Estimates, from a fitted model

# ML-estimated elastic modulus E [GPa]; ML-estimated formation enthalpy [eV/atom]; ML-estimated Debye temperature [K]
Ir7Pd6, 320, 0.06, 368
V0.2Mn0.8Sn0.1667Ge0.1667C0.3333, 190, -0.21, 416
CoCuNi [Fm-3m], 180, 0.01, 407
Fe2.9Ge1.1N0.86, 220, -0.14, 421
SrCoN3, 77, -0.29, 321
Dy0.7CoMg4.3, 77, -0.09, 344
Sr2CuTe0.42W0.58O6, 150, -2.4, 388
Li2Y2C3N, 130, -0.62, 461
In2W0.15Mo2.85O12, 49, -1.9, 283
Sc0.43Yb1.57Ge2O7, 180, -2.9, 461
FeNi0.25Ge0.75, 160, -0.16, 376
Hf0.6Zr0.4B2, 536, -1.1, 776
TiSiNi3, 240, -0.63, 449
Ti6AlSiO4 [P6_3/mmc], 250, -2.1, 596
Dy2TeOs3O8, 160, -2.0, 315
GaH8ZrP, 35, -0.13, 316
MnRu, 260, -0.09, 420
Co2MoSi4, 260, -0.40, 535
Yb3VO7, 170, -3.4, 399
Mn3GeC2 [P6_3/mmc], 230, -0.11, 536
Ge3P4, 90, -0.09, 371
GaZrNbC3, 310, -0.55, 572
Ti6CuSiC4, 290, -0.8, 668
Ti0.54Ta0.22V0.228Cr0.012C, 480, -0.8, 752